Estimates, from a fitted model

# ML-estimated highest phonon frequency ω_max [cm⁻¹]; ML-estimated atomic volume [Å^3]; ML-estimated Debye temperature Θ_D [K]; ML-estimated Young's modulus [gigapascals]; ML-estimated heat conductivity [W/(m K)]
rhombohedral Ge₀.₉₈₅Sn₀.₀₁₅Te (R3m) | 140 27 210 52 1.60
CsSeCO | 1800 27 120 14.7 0.91
Cu3Nb2O9Zn (P-3m1) | 840 12.0 380 113 2.06
HgAsS₃ | 420 23 170 35.7 0.88
Al₄Ti₂Ag₂O₁₁ | 840 10.7 560 199 2.94
NiN2 | 1100 8.3 630 315 31.9
NaGaS₂ | 390 22 270 39.3 3.50
SrGeTe3 (P-1) | 250 34 160 30.5 0.68
Zr₀.₇Sc₀.₃Se₀.₉ | 260 20 330 140 7.2
HoNi₄Sb₁₂ | 240 23 260 115 11.0
RbB₅H₂O₉ | 2600 11.0 400 51 2.33
Rb3P2I9 | 280 42 110 15.5 0.386
Li3GaAs1.5N0.5 | 530 15.4 410 101 2.93
Cu₅Au | 230 12.7 300 132 220
BaNdPO | 430 24 270 89 1.67
Bi₂Te₀.₃₆Se₂.₆₄ | 170 29 180 51 0.90